Estimates, from a fitted model

Table. ML-estimated heat of formation [eV/atom].
Mg2Zr: -0.08
Al3F10Hg: -3.45
rubidium hexafluorophosphate (RbPF6): -3.00
Ag3B3Sb4: 0.14
NbAl1.53Cu0.47 (P63/mmc): -0.46
RuHf2: -0.54
CeSCl: -2.59
Pd3Sn7 (Im-3m): -0.43
Sr0.76Cd0.24S (Fm-3m): -2.02
MnHO3: -1.38
BaSiH6: -0.26
CaAlH2CO5: -2.28
GaAg3S3: -0.40
LiBrO3: -0.74
Mo3C2: -0.15
Lu15Re12Si2Mo: -0.32